ML-HSE06 on a learned potential's paths predicts that oxygen vacancy (Vac(O)) diffusion in LiNiAsO4 [Imma, orthorhombic] (ion charge: 2, path: the easiest) has a migration barrier of 0.86 eV.

ML-HSE06 on a learned potential's paths predicts that Be migration by the interstitial mechanism in BeCd7Se8 [F-43m] (charge: 2, path: the easiest) has a migration barrier of 1.06 eV.

ML-HSE06 on a learned potential's paths gives Tl migration by the vacancy mechanism in Tl2MnIS4 [Fddd] (charge: 1, path: the easiest) a migration barrier of 0.49 eV.

ML-r2SCAN on a learned potential's paths predicts that Be migration by the vacancy mechanism in Be7ZnSn8Sb16 [I-4] (path: the easiest) has a migration barrier of 1.87 eV.

ML-r2SCAN+U+rVV10 on a learned potential's paths predicts that Ni migration by the vacancy mechanism in NiI2 [R-3m] (charge: 2, path: the easiest) has a migration barrier of 1.10 eV.

ML-r2SCAN+U on a learned potential's paths gives lanthanum vacancy (Vac(La)) diffusion in monoclinic La2NiMnO6 (ion charge: 2, path: the easiest) a migration barrier of 3.11 eV.

ML-r2SCAN+rVV10 on a learned potential's paths gives selenium vacancy (Vac(Se)) diffusion in PtSe2 [P-3m1, trigonal] (path: the easiest) a migration barrier of 1.97 eV.

ML-r2SCAN on a learned potential's paths gives calcium vacancy (Va(Ca)) diffusion in Ca5Nb3V5O25 [P-62m, hexagonal] (ion charge: 3, path: the easiest) a migration barrier of 1.54 eV.

ML-HSE06 on a learned potential's paths gives interstitial gallium diffusion in Ga5C3N [P6_3mc, hexagonal] (ion charge: 3, path: the easiest) a migration barrier of 0.66 eV.

ML-HSE06 on a learned potential's paths predicts that interstitial arsenic diffusion in LaGeAsO6 [P-6c2, hexagonal] (ion charge: 1, path: the easiest) has a migration barrier of 1.18 eV.

ML-HSE06 on a learned potential's paths gives Mg migration by the interstitial mechanism in Mg5Sn2As6 [Pbam] (charge: 2, path: the easiest) a migration barrier of 0.66 eV.

ML-HSE06 on a learned potential's paths predicts that tellurium vacancy (Vac(Te)) diffusion in zinc-blende BeTe (ion charge: -2, path: the easiest) has a migration barrier of 2.37 eV.

ML-r2SCAN on a learned potential's paths gives Sn migration by the interstitial mechanism in Cu5Sn2 [R-3m] (path: the easiest) a migration barrier of 0.25 eV.

ML-HSE06 on a learned potential's paths gives interstitial arsenic diffusion in NaAsS2 [R-3, rhombohedral] (ion charge: 2, path: the easiest) a migration barrier of 0.53 eV.

ML-r2SCAN+rVV10 on a learned potential's paths gives Cd migration by the vacancy mechanism in Ca2Mg3Cd14Te17Se2 [P2] (charge: 2, path: the easiest) a migration barrier of 0.80 eV.

ML-r2SCAN on a learned potential's paths gives Mg migration by the vacancy mechanism in MgBeSe2 [I-42d] (charge: 2, path: the easiest) a migration barrier of 0.64 eV.

ML-HSE06 on a learned potential's paths predicts that calcium vacancy (Va(Ca)) diffusion in BaCaV2O7 [Pnma, orthorhombic] (ion charge: 2, path: the easiest) has a migration barrier of 1.30 eV.

ML-r2SCAN+U on a learned potential's paths predicts that oxygen vacancy (Va(O)) diffusion in Ca3V2O7 [I4/mmm, tetragonal] (ion charge: -2, path: the easiest) has a migration barrier of 0.56 eV.

ML-HSE06 on a learned potential's paths predicts that Li migration by the interstitial mechanism in LiSb3O8 [C2/c] (charge: 1, path: the easiest) has a migration barrier of 0.78 eV.

ML-HSE06 on a learned potential's paths gives strontium vacancy (Vac(Sr)) diffusion in SrSn2O5 [P-1, triclinic] (ion charge: 2, path: the easiest) a migration barrier of 3.21 eV.

ML-r2SCAN on a learned potential's paths gives interstitial zinc diffusion in Sr2ZnS3 [Pnma, orthorhombic] (ion charge: 2, path: the easiest) a migration barrier of 0.59 eV.

ML-r2SCAN+rVV10 on a learned potential's paths predicts that interstitial copper diffusion in Cu2MgGeTe4 [I-4, tetragonal] (path: the easiest) has a migration barrier of 0.19 eV.

ML-r2SCAN on a learned potential's paths gives O migration by the vacancy mechanism in PaAlFe3O10 [P-6c2] (charge: -2, path: the easiest) a migration barrier of 0.89 eV.

ML-r2SCAN on a learned potential's paths predicts that interstitial manganese diffusion in TiMnIrSi [F-43m, cubic] (path: the easiest) has a migration barrier of 0.69 eV.

ML-r2SCAN on a learned potential's paths predicts that N migration by the vacancy mechanism in GeTh2N2 [I4/mmm] (path: the easiest) has a migration barrier of 1.10 eV.

ML-r2SCAN+rVV10 on a learned potential's paths predicts that S migration by the vacancy mechanism in ZnS [Pnma] (charge: -2, path: the easiest) has a migration barrier of 1.32 eV.

ML-r2SCAN on a learned potential's paths predicts that B migration by the vacancy mechanism in MoB4 [Pnnm] (path: the easiest) has a migration barrier of 1.06 eV.

ML-r2SCAN on a learned potential's paths gives K migration by the interstitial mechanism in KCaAs3O9 [P-6c2] (charge: 1, path: the easiest) a migration barrier of 0.75 eV.

ML-HSE06 on a learned potential's paths predicts that O migration by the vacancy mechanism in Ca6PdO8 [Fm-3m] (charge: -2, path: the easiest) has a migration barrier of 1.87 eV.

ML-r2SCAN on a learned potential's paths gives interstitial mercury diffusion in ordered Mg0.75Hg0.25S [P-4m2, tetragonal] (ion charge: 2, path: the easiest) a migration barrier of 0.52 eV.

ML-HSE06 on a learned potential's paths predicts that Ca migration by the vacancy mechanism in CaMn4O9 [Pnna] (charge: 2, path: the easiest) has a migration barrier of 1.80 eV.

ML-HSE06 on a learned potential's paths gives Ca migration by the vacancy mechanism in Ca2Mg2GeSi [P4mm] (charge: 2, path: the easiest) a migration barrier of 0.82 eV.